Estimates, from a fitted model

# ML-estimated band gap [eV]; ML-estimated formation enthalpy [eV/atom]; ML-estimated volume per atom [Å³ per atom]; ML-estimated total thermal conductivity [W/(m K)]; ML-estimated nanoindentation hardness [GPa]
Rb2Cd3Fe12B4O28 | 1.94 -1.9 11.61 3.68 7.8
PbPd0.75Pt0.25O2 | 1.03 -0.9 14.89 2.43 3.5
Hg3AsSe3.75S0.25Cl | 2.14 -0.32 26.3 0.324 0.9
KZrSe3Ag | 1.22 -1.2 25.6 0.69 1.4
CH6SbF4Cl3 (No. 160) | 4.90 -1.0 14.79 0.75 0.79
N9H7Tl2Mo | 2.82 0.13 12.51 1.36 1.0
Sr3F3BiTe3 | 1.11 -2.4 25.8 1.07 2.0
Na0.95Li0.05LuP2S6 | 2.89 -1.1 21.8 1.25 2.3